Machine-learning estimates for known or invented materials

When Cd(0001) on KBr(001) (rock salt structure) is calculated with ML-r²SCAN+rVV10 (remark: this method failed a lab check), the work of interfacial separation per unit area is 0.29 J/m^2. We ran ML-r²SCAN+rVV10 on the Au (001)–Ti-terminated 211 MAX-type Ti2AlC (0001) interface (remark: this method failed a lab check) and found that its work of interfacial separation per unit area is 4.57 J/m^2. When the Os (0001)–CrB-type NbB (010) interface is calculated with ML-r²SCAN+rVV10 (remark: this method failed a lab check), the work of interfacial separation per unit area is 5.26 J/m^2. We ran ML-r²SCAN+rVV10 on the NiAl (110)–orthorhombic perovskite-type LaScO3 (100) interface (remark: this method failed a lab check) and found that its work of interfacial separation per unit area is 1.43 J/m^2. When Pb(001) on Ti-ended Ti2SnC(0001) (211 MAX structure) is calculated with ML-r²SCAN+rVV10 (remark: this method failed a lab check), the work of interfacial separation per unit area is 2.67 J/m^2. When the Ag (001)–spinel-type ZnGa2O4 (001) interface is calculated with ML-r²SCAN+rVV10 (remark: this method failed a lab check), the work of interfacial separation per unit area is 0.99 J/m^2. We ran ML-r²SCAN+rVV10 on Ir(111) on HfSiO4(101) (zircon structure) (remark: this method failed a lab check) and found that its work of interfacial separation per unit area is 1.19 J/m^2. When the Ga (010)–Sr-terminated cubic perovskite-type SrVO3 (001) interface is calculated with ML-r²SCAN+rVV10 (remark: this method failed a lab check), the work of interfacial separation per unit area is 0.87 J/m^2. When Sb(0001) on CoSi(110) (FeSi structure) is calculated with ML-r²SCAN+rVV10 (remark: this method failed a lab check), the work of interfacial separation per unit area is 0.94 J/m^2. We ran ML-r²SCAN+rVV10 on the Cu3Au (111)–B-terminated aluminium diboride-type VB2 (0001) interface (remark: this method failed a lab check) and found that its work of interfacial separation per unit area is 3.11 J/m^2. We ran ML-r²SCAN+rVV10 on the Li (110)–Co2Si-type Ni2Si (100) interface (remark: this method failed a lab check) and found that its work of interfacial separation per unit area is 2.41 J/m^2. We ran ML-r²SCAN+rVV10 on the Rh (111)–ζ-Fe2N-type Mo2C (110) interface (remark: this method failed a lab check) and found that its work of interfacial separation per unit area is 4.69 J/m^2. We ran ML-r²SCAN+rVV10 on the CuZn (110)–Ti-terminated aluminium diboride-type TiB2 (0001) interface (remark: this method failed a lab check) and found that its work of interfacial separation per unit area is 4.19 J/m^2. We ran ML-r²SCAN+rVV10 on Rh(111) on HfGeO4(112) (scheelite structure) (remark: this method failed a lab check) and found that its work of interfacial separation per unit area is 1.88 J/m^2. When the Al3Sc (111)–fluorite-type CdF2 (110) interface is calculated with ML-r²SCAN+rVV10 (remark: this method failed a lab check), the work of interfacial separation per unit area is 1.51 J/m^2. We ran ML-r²SCAN+rVV10 on the Cr (110)–SiC (11−20) (4H type) interface (remark: this method failed a lab check) and found that its work of interfacial separation per unit area is 3.66 J/m^2. When Ir(111) on Ti-ended Ti3SiC2(0001) (312 MAX structure) is calculated with ML-r²SCAN+rVV10 (remark: this method failed a lab check), the work of interfacial separation per unit area is 6.27 J/m^2. We ran ML-r²SCAN+rVV10 on Ru(0001) on ZnTiO3(10−14) (ilmenite structure) (remark: this method failed a lab check) and found that its work of interfacial separation per unit area is 1.70 J/m^2. When the Sc (0001)–C-terminated tungsten carbide-type WC (0001) interface is calculated with ML-r²SCAN+rVV10 (remark: this method failed a lab check), the work of interfacial separation per unit area is 6.26 J/m^2. We ran ML-r²SCAN+rVV10 on the Al (111)–orthorhombic perovskite-type SrHfO3 (001) interface (remark: this method failed a lab check) and found that its work of interfacial separation per unit area is 1.28 J/m^2. We ran ML-r²SCAN+rVV10 on the AgMg (110)–TaN-terminated TaN (0001) (ε-TaN type) interface (remark: this method failed a lab check) and found that its work of interfacial separation per unit area is 2.06 J/m^2. When the Na (110)–MnP-type IrSi (010) interface is calculated with ML-r²SCAN+rVV10 (remark: this method failed a lab check), the work of interfacial separation per unit area is 1.81 J/m^2. We ran ML-r²SCAN+rVV10 on the Na (110)–zircon-type ZrSiO4 (101) interface (remark: this method failed a lab check) and found that its work of interfacial separation per unit area is 1.05 J/m^2. When the CuZn (110)–TaN-terminated ε-Fe2N-type Ta2N (11−21) interface is calculated with ML-r²SCAN+rVV10 (remark: this method failed a lab check), the work of interfacial separation per unit area is 3.13 J/m^2.